## Cd2MgSrTe4 (Pmn21, #31)
ML-HSE06 results
predicted Eg: 2.33 eV

## HgxZn1−xSe (x = 0.0625)/In0.25Al0.75As0.25P0.75 heterojunction on a (110) GaAs substrate
ML-HSE06 with spin–orbit coupling results
remark: this method failed a lab check
valence band step from In0.25Al0.75As0.25P0.75 to Hg0.0625Zn0.9375Se: -0.19 eV

## monocalcium ferrite (I41/amd, #141)
ML-r2SCAN+U results
remark: without LO-TO splitting
top zone-centre optical mode: 654 cm^-1

## Rh2Y (Cm, #8)
ML-r²SCAN results
heat of formation: -0.73 eV per atom

## MgSi5P2(110) surface (Immm, #71)
ML-BEEF-vdW, on RPBE's structures results
E_ads(O) from BEEF-vdW: -1.39 eV

## Sr5N2S2 (C2/m, #12)
ML-HSE06 results
ε∞: 4.96

## non-crystalline (PbO)0.675(Ta2O5)0.325
ML-r2SCAN with HSE06's shift results
remark: a learned potential made the glass; this method failed a lab check
predicted Tauc band gap: 3.86 eV

## Co4Np9Am3Rb8O48 (P1, #1)
ML-r²SCAN results
K0: 52 GPa

## 1L bismuth oxychloride/zirconium silicon selenide
ML-r2SCAN+rVV10 results
unrelaxed work of adhesion: 0.22 J/m²

## W4TaCa2C4(011) surface (Cm, #8)
ML-PBEsol results
E_surf: 2.04 J/m²

## BiPbBaSbF4 (P3m1, #156)
ML-HSE06 results
predicted Eg: 0.62 eV

## Ca3MgO6 (P-1)
ML-r²SCAN results
ε∞: 3.20

## KTaxNb1−xO3 (x = 0.75)/KTaxNb1−xO3 (x = 0.5) heterojunction on a (001) KTa0.5Nb0.5O3 substrate
an ML model of a dielectric-dependent hybrid with spin–orbit coupling results
remark: this method failed a lab check
valence band step from KTa0.5Nb0.5O3 to KTa0.75Nb0.25O3: -0.05 eV

## amorphous B38La33Hf29 oxynitride with 50% N
ML-r²SCAN results
remark: a learned potential made the glass
DC dielectric constant: 19.2

## CoTiZr(211) surface (Imma, #74)
an ML model of the study of adsorption in HSE06 (starting from r2SCAN's structures) results
energy of hydrogen adsorption with the Heyd–Scuseria–Ernzerhof (HSE06) functional: -1.20 eV

## GeTe2 (I-42d)
ML-r2SCAN+rVV10 results
rigidity modulus: 10.8 GPa

## 1L hafnium diselenide/tantalum disulfide
ML-r2SCAN+rVV10 with HSE06 band edges results
remark: this method failed a lab check
Schottky barrier to the conduction band: 1.14 eV

## Ti2Al2O7(001) surface (P2/m, #10)
ML-r²SCAN results
E_surf: 0.90 J/m²

## Hf2ZrCaO7 (C2, #5), interchange of one Ca atom and one Zr atom, charge: 0
ML-r²SCAN results
energy cost of swapping two nearby atoms: 1.17 eV

## Al4Zn3W2 (C2/m, #12)
ML-r²SCAN results
plasma frequency ωp: 3.47 eV

## non-crystalline (Al2O3)0.242(SiO2)0.435(HfO2)0.323
ML-r2SCAN+rVV10 results
remark: a learned potential made the glass
formation energy: -3.24 eV per atom

## β-AlGaO3/β-Al0.75In0.25GaO3 on β-Al0.5Ga1.5O3(−201)
an ML model of a dielectric-dependent hybrid with spin–orbit coupling results
remark: this method failed a lab check
valence band step from β-Al0.75In0.25GaO3 to β-AlGaO3: -0.28 eV

## TiSr4O6 (R-3c, #167)
ML-r²SCAN results
me*: 3.4 m_e

## VZnF3 (Cm)
ML-r2SCAN and r2SCAN+rVV10 results
ε∞: 3.54